Estimates for ideal, clean interfaces

ML-predicted r2SCAN+rVV10 run on C49 zirconium disilicide (001) deposited on ε-Ni3N(11-21) finished: ideal work of separation (W_sep) = 3.64 J/m^2
ML-predicted r2SCAN+rVV10 run on hexagonal zirconium(10-11) deposited on tetragonal barium orthoplumbate (112) (remark: this method failed a lab check: work of separation) finished: ideal work of separation (W_sep) = 4.04 J/m^2
ML-predicted r2SCAN+rVV10 run on tetragonal pentamolybdenum trisilicide (101) deposited on hexagonal Ta4AlC3(0001) finished: ideal work of separation (W_sep) = 4.63 J/m^2
ML-predicted r2SCAN+rVV10 run on hexagonal zirconium diboride (10-11) deposited on hexagonal magnesium diboride (10-11) finished: ideal work of separation (W_sep) = 5.02 J/m^2
ML-predicted r2SCAN+rVV10 run on I41/a BaMoO4(101) on R-3m Ba3P2O8(01-15) finished: ideal work of separation (W_sep) = 0.71 J/m^2
ML-predicted r2SCAN+rVV10 run on F-43m GaAs(111)B on Pmn21 Cu2HgSiSe4(010) finished: ideal work of separation (W_sep) = 0.52 J/m^2
ML-predicted r2SCAN+rVV10 run on CsCl-type TiRe(110) deposited on Mn5Si3-type pentatitanium trisilicide (10-10) finished: ideal work of separation (W_sep) = 5.39 J/m^2
ML-predicted r2SCAN+rVV10 run on orthorhombic ruthenium diarsenide (010) deposited on cubic zirconia(111) finished: ideal work of separation (W_sep) = 0.8 J/m^2
ML-predicted r2SCAN+rVV10 run on Fm-3m Au(111) on P63/mcm Ti5Si3(10-10) finished: ideal work of separation (W_sep) = 3.72 J/m^2
ML-predicted r2SCAN+rVV10 run on cubic FeNi3(111) deposited on cubic indium phosphide (111)B (remark: this method failed a lab check: work of separation) finished: ideal work of separation (W_sep) = 2.76 J/m^2
ML-predicted r2SCAN+rVV10 run on palladium(111)/V-terminated vanadium aluminum carbide (0001) (remark: this method has passed no lab check, and failed one on pairs that react) finished: separation work = 5.37 J/m^2
ML-predicted r2SCAN+rVV10 run on cubic LaMg2(111) deposited on orthorhombic SrGd2O4(100) (remark: this method failed a lab check: work of separation) finished: ideal work of separation (W_sep) = 1.09 J/m^2